Properties predicted by machine learning.

Within ML-r²SCAN, a (110)-oriented surface of InTaO (P-1, No. 2) is found to have a surface energy of 0.82 J/m2.
A (100)-oriented surface of Ca3Ge2O7 (P21/c, No. 14) was studied in ML-r2SCAN+rVV10, where its surface energy equals 0.89 J/m2.